Estimates, from a fitted model

Columns: ML-estimated E_g [eV]; ML-estimated average volume per atom [Å³]; ML-estimated bulk modulus B [GPa]; ML-estimated formation enthalpy [eV/atom]
InAl₀.₁Ga₀.₉Cu₂Te₄ is 1.18 28.2 47.2 -0.35
BaAl2S3.84O0.16 is 4.85 24.9 39.0 -1.86
K₂Os₀.₇Rh₀.₃Br₆ is 1.70 31.0 13.9 -1.13
Y₂CaO₄ is 5.65 13.82 121 -3.74
BaAg₂Sn₀.₂Ge₀.₈S₄ is 2.02 23.8 44.6 -0.90
Rb6Mn2Hg3Ge2Se12 is 1.92 30.0 22.8 -0.85
Na3Nb9(TeO8)4 is 3.38 13.72 79 -2.35
PdEuTe [F-43m] is 1.18 25.5 64 -1.32
Ge₂Se₃ is 1.91 26.2 21.0 -0.34
Ge1.8Sn0.2TeSe is 0.67 25.9 36.4 -0.23
LaBa₀.₁Zn₀.₉AsO [P4/nmm] is 1.44 19.47 77 -2.07
Cs₃Bi₀.₇₇Sb₁.₂₃Br₉ is 2.39 38.4 13.9 -1.31
Li₂RbAs is 1.40 24.6 19.8 -0.65
Cd₄Sb₂Br₃ is 1.87 30.3 29.2 -0.56
AlAs₀.₈Sb₀.₂ is 1.77 23.9 71 -0.51
LuC4B3O10 is 5.39 13.51 37.5 -2.00
Ga₀.₀₁S₂Sn₀.₉₉ is 2.20 22.8 29.5 -0.52
AlAgZn2Se4 is 2.37 23.3 61 -0.78
PdBiSeO is 0.43 17.86 93 -0.70
K₀.₁Tl₀.₉Ag₂Se₂ is 0.79 24.3 35.7 -0.22
CaNbN0.99Ba0.01O2 is 2.14 12.55 152 -2.52
Nb0.12Bi1.88O3 is 3.10 16.23 61 -1.37
HoFe₀.₃₈Cr₀.₆₂O₃ is 2.00 11.14 189 -3.07
Hf₄YBaN₇ is 2.29 14.12 170 -1.80
Li₀.₈In₂Cu₀.₂S₃.₅ is 1.97 21.4 59 -0.90
SnRhTi is 0.36 18.69 133 -0.67
Ag₆YRbGeS₇ is 1.86 22.3 48.3 -0.69
In₃TlAs₂S₈ is 1.99 24.3 26.5 -0.48
TlScP₂O₈ is 3.70 12.40 88 -2.53
Br4Pt is 1.27 28.3 16.3 -0.36
Cs4MnF6 [R-3c] is 5.86 23.2 27.7 -2.94
Na2GeSe3 is 2.39 26.7 22.5 -0.88